Compound, Space group, System, Method, Remark, Result
Ca12ScZn3Ru4Au4, Pm, -, ML-DFT (r2SCAN), -, plasma energy ħω_p 2.14 eV
LaInWO6, "P-31c, trigonal", -, ML-hybrid DFT (HSE06), -, predicted VBM–CBM gap 4.21 eV
Tl2InMnTe4, "I-42m, tetragonal", -, ML-r2SCAN+rVV10, -, B0 28.5 GPa
β-AlGaO3/β-Al0.5In0.25Ga1.25O3 on β-Al0.25Ga1.75O3(−201), -, -, an ML model of a dielectric-dependent hybrid with spin–orbit coupling, this method failed a lab check, ΔEc (β-Al0.5In0.25Ga1.25O3 relative to β-AlGaO3) -0.59 eV
GaOF, "R3m, rhombohedral", (0001) slab, ML-DFT (r2SCAN), -, ionization potential 9.06 eV
Ba3Lu2TeO9, "P63mc, hexagonal", for T = 300 K, ML-DFT (r2SCAN), -, κ_lat without phonon-isotope scattering 1.45 W/(m K)
Zr2FePt, "P4/mmm, tetragonal", -, ML-DFT (r2SCAN), -, plasma energy ħω_p 4.82 eV
Mo(111)/ML ZrS2 contact, -, -, ML-r2SCAN+rVV10 with HSE06 band edges, this method failed a lab check, electron injection barrier 0.53 eV
"a-ZrO2 with a crystalline YNb overlayer, with 7 O/nm² at the interface", -, -, ML-DFT (r2SCAN), a learned potential made the glass; this method failed a lab check, effective metal work function 3.47 eV
LaCuAs2Se6 in bilayer form, -, -, ML-r2SCAN+rVV10, this method failed a lab check, interfacial work of separation 0.299 J/m²
Sb4Tl6O13, "I-43m, cubic", -, ML-DFT (PBEsol), -, B0 35.2 GPa
Ca2BiO2(AsO4), "Cmc21, orthorhombic", -, ML-r2SCAN+rVV10, -, direction-averaged phonon thermal conductivity of the isotopically pure crystal at 300 K from the Boltzmann transport equation with r2SCAN 2.02 W/(m K)
KTaO3/NaSbO3 on LSAT(001), -, -, an ML model of a dielectric-dependent hybrid with spin–orbit coupling, this method failed a lab check, ΔEc (NaSbO3 relative to KTaO3) -0.90 eV
CuAu(101) on SrO(110) (rock salt structure), -, -, ML-r2SCAN+rVV10, this method failed a lab check, ideal work of separation (W_sep) 1.27 J/m²
Si0.875Ge0.0625Sn0.0625/Sn0.09375Ge0.90625 on GaAs(110), -, -, ML-HSE06 with spin–orbit coupling, this method failed a lab check, ΔEv (Si0.875Ge0.0625Sn0.0625 relative to Ge0.90625Sn0.09375) -0.68 eV
"silicon-hydrogen glass (42 at.% Si and 58 at.% H, mass density 1.831 g cm⁻³)", -, -, ML-r2SCAN+rVV10, a learned potential made the glass, Young's modulus 47.6 GPa